## Al3Sc(111) on top of YF3(111)
ML-r2SCAN+rVV10 results
remark: this method failed a lab check
work of separation: 0.66 J/m²

## orthorhombic TiLa2O5, Ni atom occupying an O lattice site (NiO)
an ML model of the study of a defect (r2SCAN, against HSE06's band edges) results
remark: further charges may be stable
defect's formation energy in mid-gap, under the growth that favours it: 1.17 eV

## Ba(110) on top of LaOCl(001)
ML-r2SCAN+rVV10 with HSE06 band edges results
electron barrier: 0.40 eV

## Nb3Sc/Al2O3 interface
ML-r2SCAN results
remark: a learned potential made the glass; this method failed a lab check
effective work function: 3.61 eV

## Y4Zn (I4/mmm)
ML-PBEsol results
shear modulus: 27.3 GPa

## Li(100)/Nb3Pt(110)
ML-r2SCAN+rVV10 results
remark: this method failed a lab check
work of separation: 2.39 J/m²

## CaCr/SiO2 interface
ML-r2SCAN results
remark: a learned potential made the glass; this method failed a lab check
effective work function: 3.04 eV

## In0.8125Al0.1875As0.5P0.5/In0.8125Ga0.1875P interface, (001) orientation, at the in-plane lattice constant of GaAs
ML-HSE06+SOC results
remark: this method failed a lab check
electron barrier from the first layer into the second: 0.02 eV

## (2 0 -1)-oriented Pt2Al4La3 surface (C2/m)
ML-r2SCAN results
surface energy: 1.07 J/m²

## Sn(100) on top of WO3(001)
ML-r2SCAN+rVV10 with HSE06 band edges results
electron barrier: 0.21 eV

## In0.8125Ga0.1875As0.6875P0.3125/Al0.4375Ga0.5625As0.4375Sb0.5625 interface, (001) orientation, at the in-plane lattice constant of InP
ML-HSE06+SOC results
remark: this method failed a lab check
hole barrier from the first layer into the second: -0.34 eV

## Tl(0001) on top of LiTaO3(10−10)
ML-r2SCAN+rVV10 results
remark: this method failed a lab check
work of separation: 0.39 J/m²

## HfSc2TiCrB8 (F-43m)
ML-r2SCAN results
shear modulus: 215 GPa

## Fm-3m Au(111) on Pnma LaGaO3(110)
ML-r2SCAN+rVV10 with HSE06 band edges results
remark: this method failed a lab check
electron barrier: 2.61 eV

## Pbam Bi2Al4O9(010) on P-4m2 AlGaAs2(100) [zincblende (110)]
ML-r2SCAN+rVV10 results
remark: this method failed a lab check
work of separation: 0.70 J/m²

## Mo3HfGaO8 (P6_3mc)
ML-DD-RSH-CAM with spin-orbit coupling results
estimated band gap: 3.21 eV

## CaPtO3 (P21/m)
ML-HSE06 results
electronic permittivity: 5.24

## LiI(110)/rhombohedral BaTiO3(11-20)
ML-r2SCAN+rVV10 results
remark: this method failed a lab check
work of separation: 1.01 J/m²

## Bi2In4S9 (P-3c1), interstitial H, in the growth that favours it most
ML-r2SCAN with HSE06 band edges results
remark: further charges may be stable
formation energy with Fermi level in mid gap: 0.90 eV

## Ta4GaO6S2 (Imm2)
ML-r2SCAN+rVV10 results
energy of formation: -2.29 eV per atom

## Hf3Si2 on BP(110)
ML-r2SCAN results
interface energy: 1.29 J/m²

## SrTiP2O8 (P-1)
ML-r2SCAN+U results
estimated band gap: 3.15 eV

## MgBr2 in bilayer form
ML-r2SCAN+rVV10 results
remark: this method failed a lab check
work of separation: 0.175 J/m²

## W3Y2Si4 (Pnma)
ML-r2SCAN results
plasma frequency: 1.45 eV

## CaCd4O5 (I-4)
ML-r2SCAN results
electronic permittivity by r2SCAN: 4.86

## monolayer MoSi2N4 in contact with Sn(100)
ML-r2SCAN+rVV10 results
unrelaxed work of separation: 0.32 J/m²

## scandium borate (ScBO3) (Pnma), (1 0 1) surface
ML-r2SCAN results
ionization potential: 7.05 eV

## Ti5RuCu4 (P4/mmm)
ML-r2SCAN results
plasma frequency: 3.29 eV

## monolayer GeSe on Ir(111)
ML-r2SCAN+rVV10 results
unrelaxed work of separation: 2.07 J/m²

## ZnMgSi8C6N4 (Pmm2)
ML-r2SCAN+rVV10 results
mean lattice thermal conductivity with one isotope of each element at 300 K by the Boltzmann equation in r2SCAN: 127 W/(m K)

## Al9Ni3Mg (C2/m)
ML-r2SCAN results
plasma frequency: 4.35 eV

## Pbam PbZrO3(001) on Pm-3m KMgF3(100)
ML-r2SCAN+rVV10 with HSE06 band edges results
valence offset (film less substrate): 3.81 eV